{"compound": "Si0.0625Ge0.9375/Si0.875Ge0.09375Sn0.03125 on Si0.5Ge0.5(001)", "method": "ML-HSE06 + SOC", "remark": "this method failed a lab check", "conduction band offset of Si₀.₈₇₅Ge₀.₀₉₃₇₅Sn₀.₀₃₁₂₅ with respect to Si₀.₀₆₂₅Ge₀.₉₃₇₅ [eV]": -0.51}
{"compound": "SnO₂ gate dielectric on InP", "method": "ML-r²SCAN with hybrid band edges", "remark": "a learned potential made the glass; this method failed a lab check", "conduction band offset of SnO₂ with respect to InP [eV]": -0.70}
{"compound": "Na₂OTeCl₄", "space_group": "Cmcm", "method": "ML-r²SCAN+rVV10", "conduction-band effective mass [m₀]": 1.85}
{"compound": "CuAsSe", "space_group": "Pnma", "system": "(010) surface", "method": "ML-r²SCAN+rVV10", "surface energy σ [J/m²]": 0.57}
{"compound": "PrRu3P2", "space_group": "P6/mmm", "method": "ML-r2SCAN", "resistivity ρ at 300 K [μΩ-cm]": 28.7}
{"compound": "Cu₂RhBa", "space_group": "R3m", "method": "ML-r²SCAN+rVV10", "shear modulus of elasticity [GPa]": 23.7}
{"compound": "Al₅K₂Si₂HO₁₃", "space_group": "P31c", "method": "ML-r2SCAN", "conduction-band effective mass [m₀]": 0.51}
{"compound": "InCs₅Cl₆", "space_group": "C2/m", "method": "ML-r²SCAN+rVV10", "shear modulus of elasticity [GPa]": 6.2}